Estimates, from a fitted model

LaAg3Ge6As6H6O3 (ML-estimated atomic volume: 18.4 Å³)

In Pb2TiFeS5, ML-estimated band-gap energy is 1.30 eV.

Figure 3. Structure of Ge2Cl5N, whose ML-estimated band gap is 5.5 eV.

P2$_{1}$ HfV$_{2}$H$_{6}$O$_{10}$ shows an ML-estimated high-frequency permittivity of around 3.31.

Product: BaBrCl (Pnma)
ML-estimated volume per atom: 31 Å³

At ambient conditions the ML-estimated formation enthalpy per atom of DyFO is -4.2 eV per atom.

The room-temperature ML-estimated work function in Nb$_{3.56}$Ge$_{0.44}$ is 4.9 electron volts.

As discussed, the ML-estimated direct gap of CeKP2S6 is 1.93 electron volts.